These calculated values have been blurred a little, so none is exact

crystal; system; method; equilibrium binding energy at mid-gap [eV]
monoclinic HfO2; one Sn atom in place of a host Hf atom immediately neighbouring Sc on the Hf sublattice; approximate HSE06; -0.13